Approximate values: calculated results with some random noise added.

Note that the approximate r2SCAN single-vacancy formation energy for Pd migration by the vacancy mechanism in Al (Fm-3m, fcc, on Al's site, paired with a vacancy of Al) is 0.37 eV.
Within approximate r2SCAN, the single-vacancy formation energy for vacancy-mediated Co diffusion on the Ru sublattice in hcp elemental ruthenium comes to 2.86 eV.
The single-vacancy formation energy that approximate r2SCAN assigns to vacancy-mediated Zr diffusion on the Cu sublattice in fcc copper is about 1.81 eV.
Q: What is the approximate r2SCAN single-vacancy formation energy for vacancy-mediated W diffusion on the Mo sublattice in bcc molybdenum? A: 2.85 eV.
The short answer is that the approximate r2SCAN single-vacancy formation energy for vacancy-mediated Sn diffusion on the Nb sublattice in bcc columbium is about 2.93 eV.
